Rough figures, taken from calculations and perturbed at random.

In approximate DFT (r2SCAN), the transition level above valence band (+4/+2) associated with C at the O position complexed with an O monovacancy in β-gallium(III) oxide (remark: the host may rearrange around C_O–v_O(+4)) is 0.8 eV.
Evaluating the segregation energy (from the interior of Si0.25Ge0.75) for the Br interstitial at the interface between the Ge layer and the underlying Si<sub>0.25</sub>Ge<sub>0.75</sub>(001) (at a coverage of 1.59 × 10¹⁴ atoms cm⁻²) (remark: the alloy is an ordered stand-in) with approximate hybrid DFT (HSE06) gives about -0.2 eV.
Result for F-43m AgI(110) on Fm-3m CaF2(110), approximate r2SCAN+rVV10 with HSE06 band edges level, valence offset (film less substrate): about 4.14 eV.
System: C at the O position complexed with Nb at the Hf position in monoclinic hafnia (P2<sub>1</sub>/c); functional: approximate hybrid DFT (HSE06); metastable transition level below conduction band (+2/+1): about 2.8 eV.
[approximate DFT (r2SCAN)] The transition level above valence band (0/-3) for Al on Sc's site next to a vacancy of Sc in cubic Sc2O3 (Ia-3) is 1.5 eV.
If approximate DFT (r2SCAN) is used for an O monovacancy complexed with H at an interstitial site in bromellite (beryllium oxide) (remark: the atom fills the vacancy), the resulting binding energy (positive if they attract) (v_O(0) + H_i(+1) → v_O–H_i(+1)) is about 4.35 eV.
Method: approximate DFT (r2SCAN); property: free energy of segregation to grain boundaries; structure: vanadium in tantalum at 900 K; value: -0.36 eV.
Entry for Be on Ga's site next to Si on In's site in CuAu-I ordered InGaAs2 (P-4m2, an ordered alloy): approximate hybrid DFT (HSE06) binding energy (positive if they attract) (Be_Ga(-1) + Si_In(+1) → Be_Ga–Si_In(0)) = 0.23 eV.
The metastable transition level above valence band (-1/-2) obtained with approximate hybrid DFT (HSE06) for C at the N position complexed with Ge at the Al position in 2H-aluminum nitride is 4.97 eV.
Note that the approximate r2SCAN (VASP, relaxed) segregation energy from the bulk for the arsenic impurity occupying germanium site 2 in plane 1, surrounded by 2 Ge and 2 Si, at an amorphous Ti<sub>0.50</sub>(Si,Ge)0.50 contact on Si<sub>0.5</sub>Ge<sub>0.5</sub> (sample 7) is about -0.4 eV.
For the upper bound on the migration barrier (within the (1 0 0) plane) of the N–vacancy pair moving on the O sublattice in monoclinic hafnia (P2<sub>1</sub>/c, charge state -1), approximate DFT (r2SCAN) yields 2.80 eV.
